These calculated values have been blurred a little, so none is exact

formula & space group & system & method & remark & result \\
\hline
theta-Al2O3 & - & N on O's site next to Si on Al's site & approximate HSE06 & - & E(+1/0) − E_VBM 1.52 eV \\
monoclinic HfO2 & P21/c & nearest-neighbor pair of a tungsten atom occupying a hafnium site and a silicon atom occupying a hafnium site & approximate HSE06 & - & binding energy of the neutral pair 0.28 eV \\
In0.5Ga0.5As, with In and Ga in alternate (001) planes (the real alloy is mostly random) & - & complex of a Si_Ga substitution and a Zn atom occupying a Ga site & approximate HSE06 & - & binding energy (positive if they attract) (Fermi level at the valence band's top) 0.2 eV \\
monoclinic ZrO2 & - & substitutional N on the O sublattice next to a vacancy on the O site & approximate HSE06 & - & energy of the +1/0 transition above the valence band top 4.16 eV \\
Ge & Fd-3m & tin hopping via vacancies, diamond-cubic, on Ge's site, paired with a vacancy of Ge, charge -1, unpaired electrons: 1 & approximate HSE06 & At the lowest form or the saddle a carrier is only weakly bound, and spreads over much of the supercell; The program warned of excitonic_instability at the lowest form or on the highest hop, so an electronic state may not be the lowest & hopping barrier for long-range diffusion (in all three dimensions) 0.74 eV \\
4H-SiC & - & nearest-neighbour pair of As occupying one Si site and P on the Si sublattice & approximate HSE06 & - & binding energy with the Fermi level at the conduction band's bottom 0.5 eV \\
zinc-blende GaAs & - & S substituting for As adjacent to the Cu_Ga substitutional defect & approximate HSE06 & - & energy of the 0/-1 transition above the valence band top 0.32 eV \\
zircon, ZrSiO4 & - & F on O's site next to interstitial H & approximate HSE06 & - & thermodynamic -1/-2 level above the valence band 5.62 eV \\